Predictions of a model fitted to DFT for materials that may not exist (not simulated directly):

We ran ML-r2SCAN meta-GGA on the (10-1) surface of Ca6ZnGeIr (P21/c) and found that its surface energy per unit area is 0.62 J/m2.

When a (110) slab of MnSiO<sub>4</sub> (#109) is calculated with ML-r2SCAN meta-GGA, the surface energy per unit area is 1.28 J/m2.

When a (105) slab of Rh<sub>4</sub>Fe<sub>3</sub> (#139) is calculated with ML-r2SCAN meta-GGA, the surface energy per unit area is 2.25 J/m2.

When a (112) slab of Ir<sub>2</sub>Nb (#141) is calculated with ML-r2SCAN meta-GGA, the surface energy per unit area is 2.78 J/m2.

We ran ML-r2SCAN meta-GGA on a (201) slab of SnCrC<sub>4</sub>O<sub>12</sub> (#5) and found that its surface energy per unit area is 0.52 J/m2.

When a (110) slab of CoSe (#131) is calculated with ML-r2SCAN+rVV10, the surface energy per unit area is 0.43 J/m2.

When the (010) surface of ZnReO3F3 (Pmn21) is calculated with ML-r2SCAN+rVV10, the surface energy per unit area is 0.28 J/m2.

When a (110) slab of MoGe (#198) is calculated with ML-DFT (PBEsol), the surface energy per unit area is 1.95 J/m2.

We ran ML-r2SCAN meta-GGA on a (10-10) slab of Rh<sub>4</sub>Zn<sub>3</sub> (#148) and found that its surface energy per unit area is 1.90 J/m2.

When a (31-1) slab of YNi<sub>2</sub>Te<sub>3</sub> (#9) is calculated with ML-r2SCAN meta-GGA, the surface energy per unit area is 0.43 J/m2.

When the (010) surface of Sb4O5Cl2 (P21/c) is calculated with ML-r2SCAN meta-GGA, the surface energy per unit area is 0.19 J/m2.

When a (011) slab of Be<sub>2</sub>MgS<sub>3</sub> (#36) is calculated with ML-r2SCAN meta-GGA, the surface energy per unit area is 0.59 J/m2.